Q: What does ML-r²SCAN shifted to the HSE06 gap give for Mg1 S8 Sb2 Te1 (space group #148)?
A: The direct absorption coefficient at 589 nm is 14.5 per μm.

Q: What does ML-HSEsol give for Al1 Be1 Sb1 Te1 (space group #31)?
A: The bandgap calculated with spin–orbit coupling (SOC) is 1.70 eV.

Q: What does ML-r2SCAN give for Ge1 Nb1 Pt1 Rh1 (space group #47)?
A: The product of bulk resistivity and mean free path (ρ$_{0λ}$) along the optimal axis is 9.8 ×10⁻¹⁶ Ω m².

Q: What does ML-r²SCAN+rVV10 give for Pt1 Se2 (space group #166)?
A: The vib. free energy (200 K) is 7.4 meV atom⁻¹.

Task: estimate the ML-r²SCAN+rVV10 result for As3 Bi6 Se1 Te2 (space group #12).
Answer: ε$_{1}$ at 633 nm -9.4

Q: What does ML-r²SCAN shifted to the HSE06 gap with spin–orbit coupling give for LiBi2Cl7 (space group P-1)?
A: The E$_{onset}$ (direct absorption, α = 10/μm) is 3.62 eV.

Q: What does ML-r2SCAN give for Pd1 Y1 Zn4 (space group #216)?
A: The solar absorptance of an opaque sample is 41.8 %.

Task: estimate the ML-r2SCAN result for Cl6 Cs2 Cu1 Mn1 (space group #12).
Answer: energy change from FM to the most stable non-FM ordering -5 meV per magnetic atom

Q: What does ML-r²SCAN+rVV10 give for Be3MgS4 (space group I-42m)?
A: The stiffness coefficient c$_{33}$ is 123 GPa.

Task: estimate the ML-r²SCAN+rVV10 and r²SCAN result for Ca2MgTe3 (space group Immm).
Answer: m$_{pol}$ (holes) 0.68 m₀

Task: estimate the ML-r2SCAN result for Ca1 Co1 O3 (space group #221).
Answer: abs(P(E$_{F}$)) 63.4 %

Task: estimate the ML-r2SCAN result for Ba6 O8 Zr1 (space group #225) (calculated at 300 K).
Answer: κ$_{ph}$ 1.79 W/m·K